Estimates for ideal, clean interfaces

ZrTe3(001)/TiW(100) [bcc (100)] interface by ML-r²SCAN+rVV10 -> work of separation 2.3 J/m²
HfSiS(001)/HoTe(100) interface by ML-r²SCAN+rVV10 -> work of separation 0.7 J/m²
Cr(110)/AlInP2(100) [zincblende (110)] interface by ML-r²SCAN+rVV10 (remark: this method failed a lab check: work of separation) -> work of separation 2.6 J/m²
Cu3Al(100)/CuInS2(101) interface by ML-r²SCAN+rVV10 (remark: this method failed a lab check: work of separation) -> work of separation 1.3 J/m²